Estimated by a model fitted to DFT

* hexagonal GaN, Naᵢ-Sn_Ga complex: ML-predicted hybrid DFT (HSE06) association energy for Sn_Ga[+1] + Naᵢ[+1] + 2 e⁻ -> (Sn_Ga-Naᵢ)[0] (isolated defects minus complex) -0.21 eV
* monoclinic ZrO2 (P21/c), Sn on Zr's site next to interstitial H: surrogate hybrid DFT (HSE06) association energy for Fermi level in the middle of the gap (isolated defects minus complex) 0.15 eV